# Learned estimates of DFT results for real and hypothetical materials (not simulated directly)

crystal & symmetry & case & method & remark & result \\
\hline
LuHfCN & R3m & neutral N-site vacancy, N-rich growth conditions & ML-DFT (r2SCAN) & - & ΔE$_{f}$ 3.69 eV \\
ZnSnTe2 & I-42d & Sn vacancy & ML-r²SCAN with HSE06 band edges & further charges may be stable & charge-state transition level (+/0) referenced to the VBM 0.01 eV \\
In$_{25.5}$W$_{6.6}$Ta$_{2.8}$O$_{65.1}$ glass & - & - & ML-DFT (r2SCAN) & a learned potential made the glass & total dielectric constant (electronic + ionic) 17.0 \\
CrSiO3 & R-3 & - & ML-r²SCAN+rVV10 & - & electron effective mass 4.7 m_e \\
selenium trioxide & R-3c & (01-12) face, from the bulk band edges & ML-hybrid DFT (HSE06) & - & IP 10.65 eV \\
La$_{16}$Si$_{23}$CO$_{72}$ & Cm & (1 1 -1) face, from the bulk band edges & ML-hybrid DFT (HSE06) & - & IP 7.62 eV \\
BaZr$_{2}$S$_{4}$BrCl$_{5}$ & Pnma & (0 0 1) face & ML-r²SCAN+rVV10 & - & IP 6.26 eV \\
Ca$_{4}$Cd$_{3}$Sn$_{2}$TeSe$_{10}$ & Fd-3m & Se self-interstitial, growth conditions most conducive to defect formation & ML-r²SCAN+rVV10 with HSE06 band edges & further charges may be stable & formation energy (E$_{F}$ = E$_{g}$/2) 1.33 eV \\
C$_{12}$H$_{8}$CuN$_{6}$O$_{7}$ & P-1 & - & ML-r²SCAN+rVV10 & - & estimated E$_{g}$ 1.70 eV \\
TiZnWI$_{2}$O$_{4}$ & P-1 & - & ML-HSE06 with spin-orbit coupling & - & estimated E$_{g}$ 0.96 eV \\
Ca$_{7}$Cu$_{3}$ & P6$_{3}$mc & - & ML-DFT (r2SCAN) & - & electron-phonon resistivity at 300 K 41.7 micro-ohm cm \\
BeCaSi$_{2}$N$_{4}$ & I-4 & at 300 kelvin & ML-DFT (r2SCAN) & - & phonon thermal conductivity of the isotopically pure crystal 16.1 W/m·K \\